# Output of a DFT surrogate for real and hypothetical materials

[ML-HSE06] CuZn2AlS4 in I-42m, Ni_Zn defect (remark: further charges may be stable): (0/-1) charge transition level below the CBM = 1.19 eV
[ML-HSE06] In3GaAs4 in P-43m, O_As defect (remark: further charges may be stable): (0/-1) charge transition level below the CBM = 0.01 eV
[ML-r2SCAN with HSE06 band edges] SrSeO3 in P21/m, Li_Sr defect (remark: further charges may be stable): (0/-1) charge transition level below the CBM = 4.26 eV
[ML-r2SCAN+rVV10 with HSE06 band edges] BaAgLuSe3 in P21/m, Zn_Lu defect (remark: further charges may be stable): (0/-1) charge transition level below the CBM = 1.70 eV
[ML-HSE06] Mg3Te2S in Cc, N_S defect (remark: further charges may be stable): (0/-1) charge transition level below the CBM = 2.81 eV
[ML-r2SCAN with HSE06 band edges] Ba2MgGe2O7 in R3c, N_O defect (remark: further charges may be stable): (0/-1) charge transition level below the CBM = 3.14 eV
[ML-DD-RSH-CAM] SrHg2O2Cl2 in P21/c, Cu on Hg's site (remark: further charges may be stable): (0/-1) charge transition level below the CBM = 1.01 eV
[ML-r2SCAN with HSE06 band edges] MnSbS in P21/c, O on S's site (remark: further charges may be stable): (0/-1) charge transition level below the CBM = 0.21 eV
[ML-HSE06] Ac2O3 in Ia-3, N_O defect (remark: further charges may be stable): (0/-1) charge transition level below the CBM = 2.17 eV
[ML-HSE06] CdGeAs2 in I-42d, O_As defect (remark: further charges may be stable): (0/-1) charge transition level below the CBM = 0.15 eV
[ML-HSE06] Sr2MgGe2O7 in P-421m, Li_Mg defect (remark: further charges may be stable): (0/-1) charge transition level below the CBM = 4.20 eV
[ML-HSE06] GaGeO3 in P-31m, N on O's site (remark: further charges may be stable): (0/-1) charge transition level below the CBM = 1.81 eV
[ML-HSE06] GeAsSe in C2/m, Hf_Se defect (remark: further charges may be stable): (0/-1) charge transition level below the CBM = 0.26 eV
[ML-HSE06] Be2Si2As3P in C2, C_As defect (remark: further charges may be stable): (0/-1) charge transition level below the CBM = 1.55 eV
[ML-r2SCAN with HSE06 band edges] Ni2Ge in Fm-3m, Zn on Ni's site (remark: further charges may be stable): (0/-1) charge transition level below the CBM = 0.39 eV
[ML-r2SCAN with HSE06 band edges] NaTaS3 in Cmcm, Co on Ta's site (remark: further charges may be stable): (0/-1) charge transition level below the CBM = 0.54 eV